Machine-learning estimates (not simulated directly)

ML-r2SCAN run on MgEr/diamond(111) interface finished: specific interfacial energy = 2.10 J m⁻²
ML-r2SCAN+U run on CdCaO2 [P4/mmm] finished: elastic shear modulus = 69 GPa
ML-r2SCAN+rVV10 run on Al2Cu2Te3O [C2] finished: B0 = 67 GPa
ML-r2SCAN run on Ag10LaSr [Pmmm] finished: estimated bandgap energy = 0.00 eV
ML-r2SCAN+rVV10 run on Pnnm PtGe2(010) on top of Fm-3m GeTe(100) (remark: this method failed a lab check) finished: work of separation = 1.09 J m⁻²
ML-r2SCAN run on amorphous SiO2/HfO2 with an oxide layer of 50% Ba and 50% Nd (remark: a learned potential made the glass; this method failed a lab check; the HfO2 is largely crystalline) finished: Vth shift = -1.039 V
an ML model of a dielectric-dependent hybrid with spin–orbit coupling run on junction between KTaO3 and Sr0.5Ca0.5HfO3, pseudomorphic on Ca0.5Pb0.5Zr0.5Hf0.5O3(001) (remark: this method failed a lab check) finished: valence-band offset (KTaO3 minus Sr0.5Ca0.5HfO3) = 0.44 eV
ML-r2SCAN run on Al5AgSc [P4/mmm], (001) face finished: E_surf = 1.12 J m⁻²
ML-r2SCAN run on Ca4Fe2CuAgPd2 [R-3m] finished: heat of formation = -0.20 eV atom⁻¹
ML-r2SCAN+rVV10 run on ZrKS2F [Pmmn] finished: mh* = 0.71 mₑ
ML-r2SCAN+rVV10 run on AlSb2Te4Cl bilayer (remark: this method failed a lab check) finished: work of separation = 0.281 J m⁻²
ML-r2SCAN+rVV10 run on BePdSe2 [P42/mmc] finished: mh* = 0.76 mₑ
ML-r2SCAN run on a-Ge–Te–Se (51 at.% Ge, 21 at.% Te and 28 at.% Se) (remark: a learned potential made the glass) finished: static dielectric constant = 25.9
an ML model of the study of adsorption in HSE06 (starting from r2SCAN's structures) run on Sr6Pa3In5Ga4Ru6 [C2/m], (100) surface finished: HSE06 adsorption energy of C = 2.98 eV
ML-r2SCAN run on Zn2BaSi [Pmmn], (102) face finished: work function Φ = 3.10 eV
ML-r2SCAN+rVV10 with HSE06 band edges run on Sc(10-10)/ML PtSe2 (remark: this method failed a lab check) finished: φBn = 1.64 eV